Estimates for ideal, clean interfaces

Pm3̄m CsPbF₃(100) on top of Pnma BaI₂(100)
functional: surrogate r²SCAN+rVV10
work of separation per unit area: 0.2 J/m²

Pm-3m TbMg(110) on Pm-3m NdCd(100)
functional: surrogate r²SCAN+rVV10
work of separation per unit area: 1.8 J/m²

interface between Au(111) and cubic perovskite-type KMgF₃(110)
functional: surrogate r²SCAN+rVV10
remark: this method failed a lab check: a work of adhesion's change between two substrates
interface separation energy: 0.4 J/m²

Fm-3m Rh2P(100) on Pm-3m ScAl3(100)
functional: surrogate r²SCAN+rVV10
work of separation per unit area: 6.2 J/m²

Fm3̄m Ag(111) on top of Fm3̄m LaSb(100)
functional: surrogate r²SCAN+rVV10
work of separation per unit area: 1.3 J/m²

P4̄2₁m BaS₃(100) on top of F4̄3m InP(110)
functional: surrogate r²SCAN+rVV10
work of separation per unit area: 0.6 J/m²

Fm3̄m PbS(110) on top of F4̄3m CuI(110)
functional: surrogate r²SCAN+rVV10
work of separation per unit area: 0.7 J/m²

Fd3̄m YIr₂(110) on top of Pm3̄m PrHg(110)
functional: surrogate r²SCAN+rVV10
work of separation per unit area: 3.3 J/m²

P-62m TaN(10-10) on P-3m1 Ta2C(10-10)
functional: surrogate r²SCAN+rVV10
work of separation per unit area: 5.6 J/m²

Pm3̄m MgAu(100) on top of I4₁/amd Mo₂N(001)
functional: surrogate r²SCAN+rVV10
work of separation per unit area: 2.4 J/m²

P4/nmm HfSiS(001) on top of I4/mcm Mo₅Si₃(100)
functional: surrogate r²SCAN+rVV10
work of separation per unit area: 2 J/m²

I4/mcm CuAl₂(211) on top of Fm3̄m PbSe(100)
functional: surrogate r²SCAN+rVV10
remark: this method failed a lab check: work of separation
work of separation per unit area: 0.9 J/m²

Fm3̄m Fe₃Al(100) on top of Fd3̄m Ge(100)
functional: surrogate r²SCAN+rVV10
remark: this method failed a lab check: work of separation
work of separation per unit area: 3.3 J/m²

P6̄m2 MoC(101̄0) on top of P6/mmm VB₂(101̄1)
functional: surrogate r²SCAN+rVV10
work of separation per unit area: 4.1 J/m²

I4/m Hf₅Te₄(110) on top of P6/mmm YCo₅(101̄0)
functional: surrogate r²SCAN+rVV10
work of separation per unit area: 2.6 J/m²

I4/mmm MoSi₂(101) on top of Cmcm CaSO₄(001)
functional: surrogate r²SCAN+rVV10
remark: this method failed a lab check: work of separation
work of separation per unit area: 0.4 J/m²

P3̄m1 Ta₂C(011̄1) on top of Cmcm TaB(001)
functional: surrogate r²SCAN+rVV10
work of separation per unit area: 4.7 J/m²

I4/mmm Gd₂BiO₂(001) on top of Fm3̄m BaTe(100)
functional: surrogate r²SCAN+rVV10
remark: this method failed a lab check: work of separation
work of separation per unit area: 1 J/m²

P3₁21 BeF₂(101̄0) on top of Pmc2₁ AlGaN₂(010) [wurtzite (10-10)]
functional: surrogate r²SCAN+rVV10
work of separation per unit area: 1.8 J/m²

Pbam Y4C5(110) on Fm-3m CdF2(111)
functional: surrogate r²SCAN+rVV10
remark: this method failed a lab check: work of separation
work of separation per unit area: 2 J/m²

Fm3̄m Cu(100) on top of F4̄3m BP(110)
functional: surrogate r²SCAN+rVV10
remark: this method failed a lab check: work of separation
work of separation per unit area: 2.4 J/m²

I41md NbAs(001) on I4/mmm Ca4As2O(001)
functional: surrogate r²SCAN+rVV10
remark: this method failed a lab check: work of separation
work of separation per unit area: 1.7 J/m²

P6₃/mmc La(0001) on top of Fm3̄m Al(111)
functional: surrogate r²SCAN+rVV10
work of separation per unit area: 2.2 J/m²

P4/mmm FePd(101) on C2/m Pt3Si(10-1)
functional: surrogate r²SCAN+rVV10
work of separation per unit area: 3.3 J/m²